Calculated results with some random noise added

Task: estimate the approximate hybrid DFT (HSE06) result for a Ca substitutional on Al neighboring a S substitutional on N in w-AlN (remark: at or just beyond a band edge in HSE06).
Answer: transition level above valence band (0/-1) 5.97 eV

Q: What does approximate hybrid DFT (HSE06) give for a F substitutional on C neighboring a Ge substitutional on Si in 4H-SiC?
A: The transition level above valence band (+3/+1) is 0.8 eV.

Task: estimate the approximate hybrid DFT (HSE06) result for an O substitutional on S neighboring a W vacancy in tungstenite (WS2) in P63/mmc, no. 194.
Answer: transition level above valence band (-1/-2) 1.17 eV

Q: What does approximate hybrid DFT (HSE06) give for a Ba substitutional on Hf neighboring a C substitutional on O in baddeleyite-type HfO2 (remark: the host may rearrange around Ba_Hf–C_O(+4); Ba_Hf–C_O(+4) may not be converged)?
A: The transition level above valence band (+4/+2) is 2.1 eV.

Q: What does approximate hybrid DFT (HSE06) give for C on O's site next to a vacancy of O in alpha-Al2O3 in R-3c (remark: the host may rearrange around C_O–v_O(-2); the host may rearrange around C_O–v_O(-3); a lower state of C_O–v_O(-3) may be missing)?
A: The transition level above valence band (-2/-3) is 8.43 eV.

Q: What does approximate hybrid DFT (HSE06) give for Al on Ti's site in tetragonal SrTiO3 in I4/mcm (remark: sensitive to the host's soft mode; the perfect host can distort, which the reference lacks)?
A: The transition level above valence band (+1/-1) is 0.65 eV.